Crystal; Method; Remark; Threshold voltage shift [V]
amorphous SiO2/HfO2 with an oxide layer of 75% Bi and 25% Ca; ML-r2SCAN; "a learned potential made the glass; this method failed a lab check; the HfO2 is largely crystalline"; -0.81
amorphous SiO2/HfO2 with a mixed-oxide dipole layer (50% Ce, 50% Y); ML-r2SCAN; "a learned potential made the glass; this method failed a lab check; the HfO2 is largely crystalline"; -0.45